Formula, Symmetry, System, Method, Remark, Result
BaCuSi2, #59, (012)-oriented surface, ML-DFT-r2SCAN, -, WF 3.18 eV
"Al0.125Ga0.875As/Hg0.1875Zn0.8125Se0.8125Te0.1875 interface, strained to GaAs (001)", -, -, ML-HSE06 with spin–orbit coupling, this method failed a lab check, conduction band offset ΔE_c (positive if lower in Al0.125Ga0.875As) -0.31 eV